Q: What does ML-r2SCAN, quasi-harmonic to first order give for TiLaSbO₆ in P312?
A: The αV/3 at 300 K (r2SCAN) is 5.0 10⁻⁶/K.

Task: estimate the ML-HSE06 hybrid DFT result for Be₂YF₇ in Pa3̄.
Answer: estimated band gap 9.81 eV

Task: estimate the ML-HSE06 hybrid DFT result for Sn₂Ni₄Li₃ in P3̄m1.
Answer: estimated band gap 0.00 eV

Task: estimate the ML-HSE06 hybrid DFT result for Cd₄Ta₄SbC₄N₃ in P1.
Answer: estimated band gap 0.00 eV

Q: What does ML-r2SCAN+rVV10 give for amorphous Si₂₂.₂Zn₁₆.₇O₆₁.₁ (remark: a learned potential made the glass)?
A: The formation energy relative to the pure elements is -2.48 eV atom⁻¹.

Task: estimate the ML-r2SCAN+rVV10 result for monolayer arsenene on Mo(111).
Answer: unrelaxed W_sep 4.41 J/m²

Q: What does ML-r2SCAN meta-GGA give for Ta2TlCu3As2S8 in P-1?
A: The static εr is 14.1.

Task: estimate the ML-r2SCAN meta-GGA result for UCrS₃ in Pnma.
Answer: E_form -1.51 eV atom⁻¹